Output of a DFT surrogate for real and hypothetical materials (not simulated directly).

We ran ML-r²SCAN with HSE06 band edges on neodymium substituting for germanium in LiGe2N3 (No. 36) (growth conditions giving the lowest defect formation energy) (remark: further charges may be stable) and found that its formation energy with the Fermi level at midgap is 3.5 eV.
When Cs on Y's site in CsYCdSe3 (Cc) (in the growth that favours it most) is calculated with ML-r²SCAN with HSE06 band edges (remark: further charges may be stable), the formation energy with the Fermi level at midgap is 1.3 eV.
When scandium substituting for tantalum in Y7Ta3O18 (No. 1) (growth conditions giving the lowest defect formation energy) is calculated with ML-r²SCAN with HSE06 band edges (remark: further charges may be stable), the formation energy with the Fermi level at midgap is -0.4 eV.
We ran an ML model of the study of a defect (r²SCAN, against HSE06's band edges, with one trapped carrier's self-interaction removed) on Ir on V's site in CuV8O21 (P-1) (remark: further charges may be stable) and found that its defect formation energy at mid-gap under the most favorable growth conditions is 1.6 eV.
We ran an ML model of the study of a defect (r²SCAN+rVV10, against HSE06's band edges) on a hydrogen interstitial in Pr2NI2Cl (No. 72) (remark: further charges may be stable) and found that its defect formation energy at mid-gap under the most favorable growth conditions is 0.8 eV.
When a copper interstitial in arsenic telluride (No. 166) is calculated with an ML model of the study of a defect (r²SCAN+rVV10, against HSE06's band edges) (remark: further charges may be stable), the defect formation energy at mid-gap under the most favorable growth conditions is 0.7 eV.
We ran ML-r²SCAN with HSE06 band edges on an oxygen antisite on the silver site in orthorhombic silver niobate (No. 57) (growth conditions giving the lowest defect formation energy) (remark: further charges may be stable) and found that its formation energy with the Fermi level at midgap is 1.6 eV.
We ran an ML model of the study of a defect (r²SCAN, against HSE06's band edges) on silicon substituting for boron in boron carbide (No. 8) (remark: further charges may be stable) and found that its defect formation energy at mid-gap under the most favorable growth conditions is 2.2 eV.
We ran an ML model of the study of a defect (r²SCAN, against HSE06's band edges) on interstitial H in MgGa2S4 (I-42m) (remark: further charges may be stable) and found that its defect formation energy at mid-gap under the most favorable growth conditions is 1.2 eV.
We ran ML-r²SCAN with HSE06 band edges on a hydrogen interstitial in AgBi4F13 (No. 82) (growth conditions giving the lowest defect formation energy) (remark: further charges may be stable) and found that its formation energy with the Fermi level at midgap is 1.2 eV.
We ran ML-r²SCAN with HSE06 band edges on an aluminum antisite on the phosphorus site in BaAl2P2O7 (No. 155) (growth conditions giving the lowest defect formation energy) (remark: further charges may be stable) and found that its formation energy with the Fermi level at midgap is 2.1 eV.
When Mg on In's site in InSbS3 (Pnma) (in the growth that favours it most) is calculated with ML-r²SCAN+rVV10 with HSE06 band edges (remark: further charges may be stable), the formation energy with the Fermi level at midgap is 0.4 eV.
We ran ML-r²SCAN+rVV10 with HSE06 band edges on Ag on Ga's site in AgGaSe2 (I-42d) (in the growth that favours it most) (remark: further charges may be stable) and found that its formation energy with the Fermi level at midgap is 0.9 eV.
When a hydrogen interstitial in FePtP6 (No. 201) is calculated with an ML model of the study of a defect (r²SCAN, against HSE06's band edges) (remark: further charges may be stable), the defect formation energy at mid-gap under the most favorable growth conditions is 1.6 eV.
We ran an ML model of the study of a defect (r²SCAN, against HSE06's band edges) on aluminum substituting for silicon in pure-silica zeolite A (SiO2) (remark: further charges may be stable) and found that its defect formation energy at mid-gap under the most favorable growth conditions is 0.5 eV.
When a copper interstitial in Be2Sn2AsP3 (No. 5) is calculated with an ML model of the study of a defect (r²SCAN, against HSE06's band edges) (remark: further charges may be stable), the defect formation energy at mid-gap under the most favorable growth conditions is 1.5 eV.
When a hydrogen interstitial in Zn5Se4S (No. 160) (growth conditions giving the lowest defect formation energy) is calculated with ML-r²SCAN with HSE06 band edges (remark: further charges may be stable), the formation energy with the Fermi level at midgap is 2.0 eV.
When Li on Mg's site in Mg3P2 (Ia-3) is calculated with an ML model of the study of a defect (r²SCAN, against HSE06's band edges, with one trapped carrier's self-interaction removed) (remark: further charges may be stable), the defect formation energy at mid-gap under the most favorable growth conditions is 0.8 eV.
We ran ML-r²SCAN+rVV10 with HSE06 band edges on As on Sn's site in SrSnAs2 (P21/c) (in the growth that favours it most) (remark: further charges may be stable) and found that its formation energy with the Fermi level at midgap is 0.8 eV.
We ran ML-r²SCAN with HSE06 band edges on lithium substituting for strontium in strontium cyanamide (No. 166) (growth conditions giving the lowest defect formation energy) (remark: further charges may be stable) and found that its formation energy with the Fermi level at midgap is 2.0 eV.
We ran an ML model of the study of a defect (r²SCAN+rVV10, against HSE06's band edges) on interstitial Zn in Hg3SeS2 (Cc) (remark: further charges may be stable) and found that its defect formation energy at mid-gap under the most favorable growth conditions is 0.1 eV.
When niobium substituting for zirconium in MgZrN2 (No. 141) (growth conditions giving the lowest defect formation energy) is calculated with ML-r²SCAN with HSE06 band edges (remark: further charges may be stable), the formation energy with the Fermi level at midgap is -0.3 eV.
When arsenic substituting for germanium in TiPtGe (No. 216) (growth conditions giving the lowest defect formation energy) is calculated with ML-r²SCAN with HSE06 band edges (remark: further charges may be stable), the formation energy with the Fermi level at midgap is 0.1 eV.
When bromine substituting for oxygen in TlVO(SO4)2 (No. 19) (growth conditions giving the lowest defect formation energy) is calculated with ML-r²SCAN with HSE06 band edges (remark: further charges may be stable), the formation energy with the Fermi level at midgap is 1.0 eV.